Estimates for ideal, clean interfaces

- Sr(111) on TiSi2(111) (C49 structure): surrogate r2SCAN+rVV10 (remark: this method has passed no lab check, and failed one on pairs that react) work of separation 1.7 J m-2
- TiRe(100) [Pm-3m] on top of InTe(100) [Fm-3m]: surrogate r2SCAN+rVV10 work of separation 2.9 J m-2
- Ag(100) [Fm-3m] on top of SnO2(100) [P4_2/mnm]: surrogate r2SCAN+rVV10 (remark: this method failed a lab check: work of separation) work of separation 0.9 J m-2
- R-3c LaAlO3(11-20) on Fm-3m NaCl(110): surrogate r2SCAN+rVV10 work of separation 0.8 J m-2
- Nb(110) [Im-3m] on top of LaTaO4(100) [P2_1/c]: surrogate r2SCAN+rVV10 (remark: this method failed a lab check: work of separation) work of separation 1.5 J m-2
- Li(110) on Ga2O3(11−20) (corundum structure): surrogate r2SCAN+rVV10 (remark: this method failed a lab check: a work of adhesion's change between two substrates) work of separation 2.5 J m-2
- HfTe3(001) [P2_1/m] on top of Ca3Ti2O7(100) [Cmc2_1]: surrogate r2SCAN+rVV10 (remark: this method failed a lab check: work of separation) work of separation 0.5 J m-2
- Pmn21 Ag3PS4(010) on P63mc ZnS(10-10) [4H polytype]: surrogate r2SCAN+rVV10 work of separation 0.5 J m-2
- InBi(001) [P4/nmm] on top of Au(110) [Fm-3m]: surrogate r2SCAN+rVV10 work of separation 1.2 J m-2
- Nb2C(201) [Pnma] on top of TiRu(100) [Pm-3m]: surrogate r2SCAN+rVV10 work of separation 5.2 J m-2
- F-43m TiNiSn(100) on P63/mmc CuAlO2(10-10): surrogate r2SCAN+rVV10 work of separation 1 J m-2
- Fd-3m MgCu2(110) on I-42d CdSnP2(110): surrogate r2SCAN+rVV10 (remark: this method failed a lab check: work of separation) work of separation 2 J m-2
- In(101) coating on WSi2(110): surrogate r2SCAN+rVV10 (remark: this method has passed no lab check, and failed one on pairs that react) work of separation 1.8 J m-2
- Cu(111) [Fm-3m] on top of V2C(110) [Pbcn]: surrogate r2SCAN+rVV10 work of separation 3.8 J m-2
- Nb5Si3(110) [I4/mcm] on top of Si2CN4(100) [Aea2]: surrogate r2SCAN+rVV10 (remark: this method failed a lab check: work of separation) work of separation 2.4 J m-2
- R-3m RbHoS2(10-14) on Cmcm BaZnOS(010): surrogate r2SCAN+rVV10 work of separation 0.5 J m-2
- ZnSe(111)A [F-43m] on top of InSe(0001) [R3m]: surrogate r2SCAN+rVV10 work of separation 0.3 J m-2
- Im-3m Ta(110) on C2/m As2Te3(201): surrogate r2SCAN+rVV10 (remark: this method failed a lab check: work of separation) work of separation 3 J m-2
- Pd2Si(0001) [P-62m] on top of Ca4As2O(001) [I4/mmm]: surrogate r2SCAN+rVV10 (remark: this method failed a lab check: work of separation) work of separation 1.5 J m-2
- TbMg(100) [Pm-3m] on top of CsAu(100) [Pm-3m]: surrogate r2SCAN+rVV10 (remark: this method failed a lab check: work of separation) work of separation 1.3 J m-2
- Pd13Te3(100) [Fd-3m] on top of ThP(100) [Fm-3m]: surrogate r2SCAN+rVV10 work of separation 2.8 J m-2
- LaCuO3(10-14) [R-3c] on top of BaH2(100) [Pnma]: surrogate r2SCAN+rVV10 (remark: this method failed a lab check: work of separation) work of separation 1.7 J m-2
- LaSe(100) [Fm-3m] on top of InGaSb2(001) [P-4m2] [zincblende (100)]: surrogate r2SCAN+rVV10 (remark: this method failed a lab check: work of separation) work of separation 1.4 J m-2
- Fd-3m YPt2(111) on Fd-3m LaMg2(111): surrogate r2SCAN+rVV10 work of separation 3.3 J m-2
- Ag2F(10-10) [P-3m1] on top of Tl(0001) [P6_3/mmc]: surrogate r2SCAN+rVV10 work of separation 1.2 J m-2
- PdGe(111) [Pnma] on top of Cu(110) [Fm-3m]: surrogate r2SCAN+rVV10 work of separation 2.6 J m-2
- Hf3AlN(010) [Cmcm] on top of InGaSb2(100) [P-4m2] [zincblende (110)]: surrogate r2SCAN+rVV10 (remark: this method failed a lab check: work of separation) work of separation 2.6 J m-2
- MgBr2(0001) [P-3m1] on top of RbAgO(110) [I4/mmm]: surrogate r2SCAN+rVV10 work of separation 0.2 J m-2
- TiSi2(001) [Cmcm] on top of CdS(11-20) [P6_3mc]: surrogate r2SCAN+rVV10 (remark: this method failed a lab check: work of separation) work of separation 0.9 J m-2
- Cmcm Pd3S(110) on P63/mmc Cd(0001): surrogate r2SCAN+rVV10 work of separation 2.2 J m-2
- Pnma SrRuO3(010) on Pnma Cr3C2(001): surrogate r2SCAN+rVV10 work of separation 5 J m-2
- Ti3AlC(100) [Pm-3m] on top of BaPbO3(001) [Imma]: surrogate r2SCAN+rVV10 (remark: this method failed a lab check: work of separation) work of separation 5.2 J m-2